Estimates, from a fitted model

# ML-estimated highest optical mode frequency [cm-1]; ML-estimated shear modulus [GPa]; ML-estimated thermal conductivity [W/(m K)]
WSrCa$_{2}$O$_{6}$: 810 63 2.32
Ca6Mn6S19: 420 29 1.77
Sr3LuNb3F24: 690 23 1.15
LiN: 1300 37 26.5
AlNbBa$_{2}$O$_{6}$: 780 100 3.94
Zr$_{2}$Ho$_{2}$O$_{7}$: 790 90 1.92
Ti$_{0.7}$Sn$_{0.3}$O$_{2}$: 820 110 9.7
In$_{4}$C$_{3}$: 600 53 9.9
Sb2Mo: 260 65 7.6
Cu$_{1.96}$Co$_{0.04}$GeO$_{4}$: 780 50 5.9
Lu3MgBi: 220 36 1.51
K$_{0.5}$Na$_{0.5}$CaVO$_{4}$: 910 31 2.64
Na2PtBr6: 250 6.4 0.78
La$_{13}$Gd$_{2.85}$Y$_{0.15}$O$_{24}$: 570 51 2.63
NiTm2SrO5: 770 78 2.55
In$_{2}$Zn$_{4}$Se$_{2}$S$_{5}$: 350 24 2.82
HgCu$_{2}$GeO$_{4}$: 740 27 2.22
SrIr$_{4}$O$_{12}$: 760 60 4.45
F$_{0.01}$Br$_{0.99}$: 340 4.6 0.72
ScYSi$_{2}$O$_{7}$: 1100 68 5.9
TiLi$_{2}$ZnTe$_{6}$Cd$_{2}$: 340 12 1.01
Mn$_{2}$EuLi$_{3}$AsO$_{9}$: 840 55 2.63
SnCl$_{4}$: 400 4.6 1.25
Sn$_{3}$NiTaLiO$_{10}$: 830 90 3.56